Neural-network predictions for materials that may not exist (not simulated directly).

Pm29CdN29S (C2/m, monoclinic); ML-r2SCAN meta-GGA; shear modulus: 94 GPa
InScN2 (I-42d), Sn on In's site; ML-HSE06 hybrid DFT (remark: further charges may be stable); transition level above valence band (+1/0): 2.49 eV
ZnAu2SnS4 (I-42m, tetragonal); ML-DFT (PBEsol); formation energy: -0.21 eV per atom
Im-3m Li(100) on F-43m InSb(110); ML-r2SCAN+rVV10 (remark: this method failed a lab check); work of separation: 1.41 J/m²
ScHf6CoRhPt (P4mm), (110) surface; ML-r2SCAN meta-GGA; surface energy: 1.87 J/m²
Cs3SrLiSi7 (Pnma), (001) surface, from the bulk band edges; ML-HSE06 hybrid DFT; ionization potential: 2.69 eV
CaThSb2 (C2/c), (10-1) surface; ML-RPBE; adsorption energy of O by RPBE: -0.43 eV
Ni2HfO3 (Cmmm); ML-r2SCAN meta-GGA; shear modulus: 51 GPa
Zr15TiO32 (P1, triclinic); ML-r2SCAN meta-GGA (remark: without LO-TO splitting); highest zone-center phonon frequency: 764 cm⁻¹
Hg0.25Mg0.75Se0.75Te0.25/In0.8125Ga0.1875As, coherently strained to (110)-oriented GaSb; ML-HSE06 + spin-orbit coupling (remark: this method failed a lab check); hole barrier from the first layer into the second: -0.91 eV
amorphous HfO2–crystalline CdIn interface, with 2 O/nm² at the interface; ML-r2SCAN meta-GGA (remark: a learned potential made the glass); unrelaxed work of separation: 1.91 J/m²
AuCuAl2S4(001) surface (I-42m, tetragonal); ML-r2SCAN+rVV10; surface energy: 0.59 J/m²
Mg6YSn2 (P-62m); ML-r2SCAN meta-GGA; shear modulus: 25.0 GPa
AlTi4Si2AsO16 (C2/m, monoclinic); ML-r2SCAN+rVV10; shear modulus: 104 GPa
Cmcm InPO4 (010) with a Pmc2_1 AlGaN2 (010) [wurtzite (10-10)] overlayer; ML-r2SCAN+rVV10 (remark: this method failed a lab check); work of separation: 1.44 J/m²
Ba4BiSbO (I4mm, tetragonal); ML-HSE06 hybrid DFT; electronic permittivity: 7.98